A fitted model's guesses for possibly hypothetical materials.

InMn3F6 (space group P1, #1) | ML-DFT (r2SCAN) | shear modulus 12.2 GPa
Pd4IrAl13Ca (space group Cmc21, #36) | ML-DFT (r2SCAN) | shear modulus 66 GPa
Pb3As4S13 (space group P-1, #2) | ML-DFT (r2SCAN) | shear modulus 9.7 GPa
Pt4Y2La3 (space group P21/c, #14) | ML-DFT (r2SCAN) | shear modulus 19.1 GPa